Estimates for ideal, clean interfaces

ML-predicted r2SCAN+rVV10 predicts that Pm3̄m strontium zirconate (100) covered by Pnma LaAsTe (001) has a work of separation of 1.4 J/m².
ML-predicted r2SCAN+rVV10 predicts that I-42m Cu2CdSnTe4(001) on F-43m ZnTe(110) has a work of separation of 0.3 J/m².
ML-predicted r2SCAN+rVV10 gives Pnma strontium metatantalate (100) covered by Fm3̄m thorium dioxide (110) a work of separation of 1.5 J/m².
ML-predicted r2SCAN+rVV10 predicts that R3̄m LaCuO₂ (112̄0) covered by Pm3̄m YMg (110) (remark: this method failed a lab check: work of separation) has a work of separation of 1.5 J/m².
ML-predicted r2SCAN+rVV10 predicts that Im3̄m iron (100) covered by Pm3̄m Pd₃Sn (111) has a work of separation of 3.2 J/m².
ML-predicted r2SCAN+rVV10 gives Pnma palladium monogermanide (011) covered by Pm3̄m niobium monoxide (100) a work of separation of 2.9 J/m².
ML-predicted r2SCAN+rVV10 gives Pm3̄m strontium titanate (100) covered by P4₂/mnm germanium dioxide (100) a work of separation of 0.9 J/m².
ML-predicted r2SCAN+rVV10 gives Cmc2₁ dicesium trisulfide (010) covered by Pm3̄m thallium bromide (100) a work of separation of 0.5 J/m².
ML-predicted r2SCAN+rVV10 gives R3c silver thioarsenite (112̄0) covered by Fm3̄m praseodymium dihydride (111) (remark: this method failed a lab check: work of separation) a work of separation of 1.5 J/m².
ML-predicted r2SCAN+rVV10 gives P2₁/m PbTi₃O₇ (001) covered by Fm3̄m Co₂FeAl (111) (remark: this method failed a lab check: work of separation) a work of separation of 2.2 J/m².
ML-predicted r2SCAN+rVV10 predicts that P4/nmm bismuth oxyfluoride (001) covered by I4/mmm hafnium dihydride (101) (remark: this method failed a lab check: work of separation) has a work of separation of 0.9 J/m².
ML-predicted r2SCAN+rVV10 predicts that Fd3̄m carbon (110) covered by Pnnm Zr₂Se (110) (remark: this method failed a lab check: work of separation) has a work of separation of 4 J/m².
ML-predicted r2SCAN+rVV10 predicts that P4₂/mnm magnesium bismuthate (100) covered by Cmc2₁ tungsten diphosphide (010) (remark: this method failed a lab check: work of separation) has a work of separation of 3.7 J/m².
ML-predicted r2SCAN+rVV10 gives Fddd scandium(III) telluride (001) covered by P4/mbm V₃B₂ (110) (remark: this method failed a lab check: work of separation) a work of separation of 2.2 J/m².
ML-predicted r2SCAN+rVV10 gives P4/nmm Ba₂OTe (001) covered by R3̄c indium fluoride (101̄4) a work of separation of 1.1 J/m².
ML-predicted r2SCAN+rVV10 predicts that R3̄c LaCuO₃ (011̄2) covered by Fm3̄m lanthanum monoselenide (100) has a work of separation of 5.2 J/m².
ML-predicted r2SCAN+rVV10 gives Pm3̄m LaZn (100) covered by Fm3̄m PaAs (100) a work of separation of 1.8 J/m².
ML-predicted r2SCAN+rVV10 predicts that Cmcm zirconium disilicide (010) covered by P6₃/mmc Nb₄AlC₃ (0001) has a work of separation of 5.1 J/m².
ML-predicted r2SCAN+rVV10 predicts that I4₁md niobium arsenide (001) covered by P4/mmm titanium aluminide (101) has a work of separation of 4.1 J/m².
ML-predicted r2SCAN+rVV10 predicts that the calcium (111)/baddeleyite-structured zirconia (111) interface (remark: this method failed a lab check: a work of adhesion's change between two substrates) has a work of separation of 1.4 J/m².
ML-predicted r2SCAN+rVV10 gives P63/mmc La(0001) on Fm-3m KBr(110) (remark: this method failed a lab check: work of separation) a work of separation of 0.5 J/m².
ML-predicted r2SCAN+rVV10 predicts that P6₃/mmc titanium (0001) covered by I4/mcm copper dialuminide (101) has a work of separation of 3.6 J/m².
ML-predicted r2SCAN+rVV10 predicts that I4̄2d copper indium diselenide (110) covered by R3̄m LiPb (112̄0) (remark: this method failed a lab check: work of separation) has a work of separation of 0.7 J/m².
ML-predicted r2SCAN+rVV10 predicts that R3̄m cadmium chloride (0001) covered by Fm3̄m platinum (111) (remark: this method failed a lab check: work of separation) has a work of separation of 0.5 J/m².
ML-predicted r2SCAN+rVV10 gives Fm-3m TiC(100) on Fd-3m LiGa(111) a work of separation of 1.6 J/m².
ML-predicted r2SCAN+rVV10 gives I4/mmm NbGa₃ (001) covered by Pm3̄m ThRh₃ (100) a work of separation of 4.5 J/m².
ML-predicted r2SCAN+rVV10 gives Fd3̄m lutetium stannate (110) covered by Fm3̄m yttrium dodecaboride (110) (remark: this method failed a lab check: work of separation) a work of separation of 2.2 J/m².
ML-predicted r2SCAN+rVV10 gives P6₃mc gallium nitride (0001)A covered by P6̄m2 LiPd (0001) (remark: this method failed a lab check: work of separation) a work of separation of 3.5 J/m².
ML-predicted r2SCAN+rVV10 predicts that the cerium (001)/TaN-terminated ε-TaN-structured tantalum nitride (112̄1) interface (remark: this method has passed no lab check, and failed one on pairs that react) has a work of separation of 3.2 J/m².
ML-predicted r2SCAN+rVV10 predicts that F4̄3m copper(I) iodide (111)A covered by P6̄m2 tantalum nitride (101̄0) (remark: this method failed a lab check: work of separation) has a work of separation of 0.5 J/m².
ML-predicted r2SCAN+rVV10 gives Fm-3m InTe(100) on Pm-3m MgPd(110) a work of separation of 1.3 J/m².
ML-predicted r2SCAN+rVV10 gives P6/mmm LaCu₂ (0001) covered by Fd3̄m LaMg₂ (111) a work of separation of 2.4 J/m².